A fitted model's guesses for real and hypothetical materials (not first-principles results)

Hf₃CoIr₂Bi₃ (Imm2) by ML-r2SCAN => E_form -0.5 eV/atom
molybdenum monoboride (112)–nickel(111) interface by ML-r²SCAN+rVV10 (remark: this method failed a lab check) => reversible work per unit area to separate the interface into two free surfaces 4.5 J m-2
Co₄Cr₂C (Fd3̄m) by ML-r2SCAN => estimated bandgap energy 0.0 eV
Rh₂IrCo (R3m), (101̄7) surface plane by ML-RPBE => CO adsorption energy using the revised PBE functional of Hammer, Hansen and Nørskov -1.7 eV